| Compound | Space group | System | Method | Remark | Result |
|---|---|---|---|---|---|
| Fe9Te10 | P-1 | - | ML-r²SCAN+U | without LO-TO splitting | highest zone-center phonon frequency 224 cm-1 |
| W3MoNi4Pd4 | Pmmm | - | ML-r2SCAN | - | plasma frequency 4.48 eV |
| NbLaNaKO5 | P4/nmm | Y substituting for Na, in the growth that favours it most | ML-r²SCAN with HSE06 band edges | further charges may be stable | formation energy with Fermi level in mid gap -1.92 eV |
| SnNd2BaO5 | P4/mbm | - | ML-r2SCAN | - | mean electron effective mass 0.78 m_e |